ML estimates for known or invented materials (not simulated directly)

We ran ML-r2SCAN+rVV10 on glassy indium-germanium-arsenic-selenium (18 at.% In, 10 at.% Ge, 33 at.% As and 39 at.% Se) (remark: a learned potential made the glass) and found that its Young's modulus (Y) is 30.1 GPa. We ran ML-r2SCAN+rVV10 on Mo5Si3 (110) [I4/mcm] on top of TiAl3 (001) [I4/mmm] (remark: this method failed a lab check) and found that its W_sep is 4.09 J/m2. We ran ML-DFT-r2SCAN on Mg2NbO4 (Pnma, No. 62) and found that its estimated E_g is 0.73 eV. When Y6Sc9Al15Ga10 (Ama2, No. 40) is calculated with ML-DFT-r2SCAN, the plasma energy ħω_p is 2.09 eV. We ran ML-r2SCAN and r2SCAN+rVV10 on Ga4GeSe7 (Pc, No. 7) and found that its static ε_r is 11.8. We ran ML-HSE06 with spin–orbit coupling on the InP–AlGaAs (Al content 43.75%) heterointerface on a (001) In0.25Al0.75As substrate (remark: this method failed a lab check) and found that its conduction-band edge of Al0.4375Ga0.5625As above that of InP is 0.44 eV. When WC (10-11) [P-6m2] on top of Ru2Si (010) [Pnma] is calculated with ML-r2SCAN+rVV10 (remark: this method failed a lab check), the W_sep is 4.78 J/m2. We ran an ML model of the study of adsorption in HSE06+D4 (starting from r2SCAN's structures) on the (010) facet of SrZr6Nb4AuN9 (Immm, No. 71) and found that its E_ads(Cl) from HSE06+D4 is -2.29 eV.